compound & symmetry & method & result \\
\hline
ordered Nb$_{0.75}$Ta$_{0.25}$Te$_{2}$ & R$\bar{3}$m, No. 166 & ML-r2SCAN+rVV10 & interband contribution to ε$_{2}$ at 5 eV 10.2 \\
chalcopyrite BeGeAs$_{2}$ & - & ML-r2SCAN+rVV10 and r2SCAN & maximum longitudinal piezoelectric stress coefficient 0.16 C m⁻² \\